| Formula | Space group | Method | Mean electron effective mass [m_e] |
|---|---|---|---|
| hexagonal As4 At1 K1 O6 | P6/mmm | ML-r2SCAN+rVV10 | 0.45 |
| monoclinic Cl4 H22 Mo10 N2 Sn1 | P2_1/c | ML-r2SCAN+rVV10 | 4.9 |
| monoclinic C9H8N4 | P2_1 | ML-r2SCAN+rVV10 | 5.8 |
| tetragonal Be1 O4 Sr3 | I-42m | ML-r2SCAN, without spin-orbit coupling, over all directions | 0.48 |
| triclinic H22 Mg1 O14 Si18 | P-1 | ML-r2SCAN+rVV10 | 3.7 |
| trigonal Ga1 Mo1 O6 Y1 | P-31c | ML-r²SCAN | 1.15 |
| trigonal Bi1 K1 O2 | P3_121 | ML-r²SCAN | 0.75 |
| Ca4Bi2O9 | P21/c | ML-r²SCAN | 0.57 |
| orthorhombic Au1 Bi1 Rb2 | Cmcm | ML-r2SCAN+rVV10 | 0.31 |
| orthorhombic Na4 Se5 Zn3 | Pnma | ML-r²SCAN | 0.198 |
| triclinic Br1 Cd1 Cl1 Ga2 I2 | P1 | ML-r2SCAN+rVV10 | 0.61 |
| orthorhombic Br15 Cl3 Hf3 K2 Rb4 | Fmm2 | ML-r2SCAN+U+rVV10 | 2.41 |
| Rb2SiOSe2 | P1 | ML-r2SCAN+rVV10 | 0.38 |
| Ba2SrIn2As4 | C2/m | ML-r2SCAN+rVV10 | 0.28 |
| monoclinic In1 Li5 S4 | Pm | ML-r²SCAN | 0.43 |
| cubic Co2 Hg1 O4 | Fd-3m | ML-r²SCAN | 0.46 |